1. Cmc21 Si2N2O(110) on Pmc21 AlInN2(110) [wurtzite (10-10)]: ML-r²SCAN+rVV10 with HSE06 band edges valence band offset (Si₂N₂O relative to AlInN₂) -0.68 eV
2. tetragonal K₂HgO₂(001)/rhombohedral RbLaSe₂(101̄4) interface: ML-r²SCAN+rVV10 with HSE06 band edges valence band offset (K₂HgO₂ relative to RbLaSe₂) -1.31 eV